Estimates from a network trained on simulations for possibly hypothetical materials (not first-principles results)

CaSeP2O7 (P-1) was studied in ML-HSE06, where its optical permittivity ε_opt equals 2.80.